# Machine-learning estimates for possibly hypothetical materials (not calculations)

Compound  Symmetry  Theory  Work function Φ [eV]
(10-10)-oriented Zr6FeMg2 surface  #189  ML-r2SCAN  3.67